{"compound": "InAlAs (In content 50%)–In₀.₁₂₅Al₀.₆₈₇₅Ga₀.₁₈₇₅As₀.₄₃₇₅Sb₀.₅₆₂₅ heterointerface (substrate: InP(001))", "method": "ML-HSE06+SOC", "remark": "this method failed a lab check", "CBM of In₀.₁₂₅Al₀.₆₈₇₅Ga₀.₁₈₇₅As₀.₄₃₇₅Sb₀.₅₆₂₅ relative to In₀.₅Al₀.₅As [eV]": 0.52}
{"compound": "GaAs–Al₀.₂₅Ga₀.₇₅As₀.₂₅Sb₀.₇₅ heterointerface (substrate: GaAs(001))", "method": "ML-HSE06+SOC", "remark": "this method failed a lab check", "CBM of Al₀.₂₅Ga₀.₇₅As₀.₂₅Sb₀.₇₅ relative to GaAs [eV]": 0.24}
{"compound": "In₀.₃₇₅Al₀.₄₃₇₅Ga₀.₁₈₇₅As₀.₅₆₂₅Sb₀.₄₃₇₅–AlGaSb (Al content 18.75%) heterointerface (substrate: In₀.₈₇₅Al₀.₁₂₅As(001))", "method": "ML-HSE06+SOC", "remark": "this method failed a lab check", "CBM of Al₀.₁₈₇₅Ga₀.₈₁₂₅Sb relative to In₀.₃₇₅Al₀.₄₃₇₅Ga₀.₁₈₇₅As₀.₅₆₂₅Sb₀.₄₃₇₅ [eV]": 0.33}
{"compound": "In0.3125Ga0.6875As/In0.3125Al0.6875As on GaSb(001)", "method": "ML-HSE06+SOC", "remark": "this method failed a lab check", "CBM of In₀.₃₁₂₅Al₀.₆₈₇₅As relative to In₀.₃₁₂₅Ga₀.₆₈₇₅As [eV]": 0.78}
{"compound": "ZnTe/Hg0.4375Cd0.5625Te on CdTe(001)", "method": "ML-HSE06+SOC", "remark": "this method failed a lab check", "CBM of Hg₀.₄₃₇₅Cd₀.₅₆₂₅Te relative to ZnTe [eV]": -0.88}
{"compound": "Cd0.875Mg0.125Te/Cd0.8125Mg0.1875Te on Zn0.125Cd0.875Te(001)", "method": "ML-HSE06+SOC", "remark": "this method failed a lab check", "CBM of Cd₀.₈₁₂₅Mg₀.₁₈₇₅Te relative to Cd₀.₈₇₅Mg₀.₁₂₅Te [eV]": 0.05}
{"compound": "Al0.1875Ga0.8125N/ZnO on ZnO(10−10)", "method": "ML-HSE06+SOC", "remark": "this method failed a lab check", "CBM of ZnO relative to Al₀.₁₈₇₅Ga₀.₈₁₂₅N [eV]": -0.49}
{"compound": "In₀.₃₁₂₅Ga₀.₆₈₇₅As₀.₁₈₇₅Sb₀.₈₁₂₅–GaSb heterointerface (substrate: GaAs(001))", "method": "ML-HSE06+SOC", "remark": "this method failed a lab check", "CBM of GaSb relative to In₀.₃₁₂₅Ga₀.₆₈₇₅As₀.₁₈₇₅Sb₀.₈₁₂₅ [eV]": 0.22}
{"compound": "GaSb–In₀.₂₅Al₀.₆₂₅Ga₀.₁₂₅As heterointerface (substrate: InP(001))", "method": "ML-HSE06+SOC", "remark": "this method failed a lab check", "CBM of In₀.₂₅Al₀.₆₂₅Ga₀.₁₂₅As relative to GaSb [eV]": -0.19}
{"compound": "InGaAs (In content 6.25%)–InP heterointerface (substrate: GaSb(110))", "method": "ML-HSE06+SOC", "remark": "this method failed a lab check", "CBM of InP relative to In₀.₀₆₂₅Ga₀.₉₃₇₅As [eV]": 0.37}
{"compound": "AlAsP (P content 25%)–MgSe heterointerface (substrate: GaSb(110))", "method": "ML-HSE06+SOC", "remark": "this method failed a lab check", "CBM of MgSe relative to AlAs₀.₇₅P₀.₂₅ [eV]": 0.42}
{"compound": "Al₀.₁₈₇₅Ga₀.₈₁₂₅As₀.₄₃₇₅P₀.₅₆₂₅–InAlP (In content 31.25%) heterointerface (substrate: GaP(001))", "method": "ML-HSE06+SOC", "remark": "this method failed a lab check", "CBM of In₀.₃₁₂₅Al₀.₆₈₇₅P relative to Al₀.₁₈₇₅Ga₀.₈₁₂₅As₀.₄₃₇₅P₀.₅₆₂₅ [eV]": -0.38}
{"compound": "GaP/In0.0625Al0.9375P on GaP(110)", "method": "ML-HSE06+SOC", "remark": "this method failed a lab check", "CBM of In₀.₀₆₂₅Al₀.₉₃₇₅P relative to GaP [eV]": -0.59}
{"compound": "In₀.₀₆₂₅Ga₀.₉₃₇₅As₀.₄₃₇₅P₀.₅₆₂₅–GaAsP (P content 87.5%) heterointerface (substrate: InP(001))", "method": "ML-HSE06+SOC", "remark": "this method failed a lab check", "CBM of GaAs₀.₁₂₅P₀.₈₇₅ relative to In₀.₀₆₂₅Ga₀.₉₃₇₅As₀.₄₃₇₅P₀.₅₆₂₅ [eV]": -0.06}
{"compound": "Hg₀.₆₈₇₅Cd₀.₀₆₂₅Mg₀.₂₅S₀.₆₈₇₅Te₀.₃₁₂₅–CdSe heterointerface (substrate: ZnTe(110))", "method": "ML-HSE06+SOC", "remark": "this method failed a lab check", "CBM of CdSe relative to Hg₀.₆₈₇₅Cd₀.₀₆₂₅Mg₀.₂₅S₀.₆₈₇₅Te₀.₃₁₂₅ [eV]": 0.38}
{"compound": "InGaAs (In content 62.5%)–Al₀.₀₆₂₅Ga₀.₉₃₇₅As₀.₅P₀.₅ heterointerface (substrate: In₀.₁₂₅Ga₀.₈₇₅As(001))", "method": "ML-HSE06+SOC", "remark": "this method failed a lab check", "CBM of Al₀.₀₆₂₅Ga₀.₉₃₇₅As₀.₅P₀.₅ relative to In₀.₆₂₅Ga₀.₃₇₅As [eV]": 0.71}